Surrogate-model predictions

Crystal & Method & Work of separation [J/m²] \\
\hline
full-Heusler Co2FeGa(100)/hexagonal TaSi2(10-10) & surrogate r2SCAN+rVV10 & 4.5 \\
WC-type ZrTe(11-20)/cubic Ir(110) & surrogate r2SCAN+rVV10 & 3.9 \\